Neural-network predictions for real and hypothetical materials (not simulated directly)

When Rb2TeCl6 (Fm-3m) is calculated with ML-HSE, the optical dielectric constant is 3.25.

When VF₂ (P4₂/mnm) is calculated with ML-HSE, the optical dielectric constant is 2.41.